Estimates, from a fitted model

For each compound: ML-estimated elastic stiffness c_11 [GPa]; ML-estimated thermal conductivity κ [W m⁻¹ K⁻¹]
Pd3Pr6K6C2Br28: 32.2 0.40
Ni54Mn23Ga23: 151 27
Y2Mg17: 73 35
YCo0.96As0.04: 121 4.2
holmium titanium selenide (Ho2Ti2Se7) (Fd-3m): 116 0.70
yttrium aluminum cobalt oxide (Y3Al2Co4O13): 309 4.9
scandium silver sulfide (ScAgS2): 120 1.4
LaSb12Rh4: 173 3.1
zirconium arsenide (ZrAs12): 122 2.1
Dy4TiAl2SnPt2: 149 5.9
Ni-Tl compound Ni0.04Tl0.96: 42.6 21
TbCd2In4AsS12: 78 0.79
F2: 6.3 2.3
LaAl2B2C: 291 16
Sr-Ni compound SrNi3: 140 16
mercury nitride (Hg3N2): 112 3.1
Dy-In-Ni-Rh compound Dy5In4NiRh2: 131 11
Ta-W compound Ta0.7W0.3: 329 47
aluminum iron sulfide (Al2FeS4): 116 2.8
Tl3PO3 (R3m): 47.1 0.9
Ti-In-Al-W compound Ti0.924In0.06Al0.988W0.028 (P4/mmm): 195 25
Si2Mo5As: 400 14
As0.9P0.1: 113 3.7
hafnium tantalum carbide (Hf0.95Ta0.05C0.98): 513 32